Estimated by a model fitted to DFT

| crystal | space group | case | functional | remark | result |
|---|---|---|---|---|---|
| monoclinic HfO2 | - | interstitial Cr atom immediately neighbouring F at a site normally held by O | surrogate HSE06 | shallow levels aren't counted | position of the +1/0 level above the VBM 4.51 eV |
| 4H-SiC | - | complex of an interstitial C atom and the Ni interstitial at nearest-neighbour separation | estimated HSE06 | - | fixed-charge binding energy (q = 0) 1.6 eV |
| monoclinic ZrO2 | - | B_Zr-O_i complex | estimated HSE06 | shallow levels aren't counted | transition level above valence band (0/-1) 1.66 eV |
| α-Al2O3 | R-3c | 1NN complex of the Zn_Al substitutional defect with the Cl interstitial | ML-estimated HSE06 | - | neutral complex dissociation energy 3.15 eV |